Properties predicted by machine learning for real and hypothetical materials.

Ag3Ba2NpO6 (C2/m) was studied in ML-r2SCAN, where its energy separation to the next valence band of the same spin equals 0.138 eV.
Within ML-r2SCAN+U, Co3Sb(PO4)4 (Pm) is found to have an energy separation to the next valence band of the same spin of 0.161 eV.
CdRuH₂Cl₈ (C2/m) was studied in ML-r2SCAN+U+rVV10, where its energy separation to the next valence band of the same spin equals 0.305 eV.
Within ML-r2SCAN+U, Rb₃PtV₂O₆ (P1̄) is found to have an energy separation to the next valence band of the same spin of 0.116 eV.
Within ML-r2SCAN+U, Mg₂NiPoO₆ (P2₁/c) is found to have an energy separation to the next valence band of the same spin of 0.004 eV.
Ag2Co(BO3)2 (C2/m) was studied in ML-r2SCAN+U, where its energy separation to the next valence band of the same spin equals 0.111 eV.
MgMnIn2O6 (Cm) was studied in ML-r2SCAN+U, where its energy separation to the next valence band of the same spin equals 0.059 eV.
Hf₂Ta₃Cr₂CSeO₁₈ (P3̄1c) was studied in ML-r2SCAN+U, where its energy separation to the next valence band of the same spin equals 0.008 eV.
Within ML-r2SCAN+rVV10, Rb₃TbNp₂Te₆ (C2/m) is found to have an energy separation to the next valence band of the same spin of 0.010 eV.
BaCo(SO₄)₂ (P1̄) was studied in ML-r2SCAN, where its energy separation to the next valence band of the same spin equals 0.060 eV.
Sr3V5O12 (C2/c) was studied in ML-r2SCAN+U, where its energy separation to the next valence band of the same spin equals 0.004 eV.
Within ML-r2SCAN+U, InU(PO₄)₂ (P3̄m1) is found to have an energy separation to the next valence band of the same spin of 0.049 eV.
Sr3Er2Ru12O36 (R-3m) was studied in ML-r2SCAN, where its energy separation to the next valence band of the same spin equals 0.007 eV.
Within ML-r2SCAN+U, RbGdNiO₃ (Cmcm) is found to have an energy separation to the next valence band of the same spin of 0.022 eV.
Within ML-r2SCAN+U, CuTaV₂O₆ (R3) is found to have an energy separation to the next valence band of the same spin of 0.015 eV.
Within ML-r2SCAN+U, MnGaNi₃O₃F₁₀ (I4₁md) is found to have an energy separation to the next valence band of the same spin of 0.022 eV.
Cs2InPuF6 (P21/c) was studied in ML-r2SCAN, where its energy separation to the next valence band of the same spin equals 0.002 eV.
Within ML-r2SCAN, SrLuCoSiO₆ (Cm) is found to have an energy separation to the next valence band of the same spin of 0.028 eV.
Ho3IrO7 (C2221) was studied in ML-r2SCAN+U, where its energy separation to the next valence band of the same spin equals 0.017 eV.
CrThO₃ (Pnma) was studied in ML-r2SCAN, where its energy separation to the next valence band of the same spin equals 0.037 eV.
Ni₆W₇O₂₇ (C2/m) was studied in ML-r2SCAN+U, where its energy separation to the next valence band of the same spin equals 0.016 eV.
Within ML-r2SCAN+U+rVV10, FrScV₂I₃Cl₆ (P1) is found to have an energy separation to the next valence band of the same spin of 0.050 eV.
Ba₂Ca₂Y₂Cu₆O₁₃ (Fmm2) was studied in ML-r2SCAN, where its energy separation to the next valence band of the same spin equals 0.008 eV.
Within ML-r2SCAN+rVV10, K₁₀CaCuS₂Cl₁₀ (Cc) is found to have an energy separation to the next valence band of the same spin of 0.127 eV.
K4Gd2Cr6Cu2O19 (P-1) was studied in ML-r2SCAN+U, where its energy separation to the next valence band of the same spin equals 0.019 eV.
EuHAs4O12 (P-1) was studied in ML-r2SCAN, where its energy separation to the next valence band of the same spin equals 0.002 eV.
Within ML-r2SCAN+U, AgMnV2O7 (C2) is found to have an energy separation to the next valence band of the same spin of 0.350 eV.
Within ML-r2SCAN+rVV10, C26H28MoTi6O8 (P-1) is found to have an energy separation to the next valence band of the same spin of 0.063 eV.
Na4La3PuS8 (R-3m) was studied in ML-r2SCAN, where its energy separation to the next valence band of the same spin equals 0.022 eV.
Within ML-r2SCAN, SrCu₂(TeO₃)₂H₂ (P2₁) is found to have an energy separation to the next valence band of the same spin of 0.007 eV.
Within ML-r2SCAN, BaCaCuF6 (Imma) is found to have an energy separation to the next valence band of the same spin of 0.372 eV.
Within ML-r2SCAN+U+rVV10, ordered GdMgTlBr₁.₅Cl₄.₅ (P3̄1m) is found to have an energy separation to the next valence band of the same spin of 0.143 eV.